Estimates, from a fitted model

Table. ML-estimated Poisson coefficient.
Ti2ON: 0.26
Co2 La2 O5: 0.33
DyGe12Ru4: 0.27
Fe10 Ho1 Re2: 0.28
Hf0.75Nd0.25C0.82: 0.20
Cl6 Ge3 N12 Nb12 Ta1: 0.26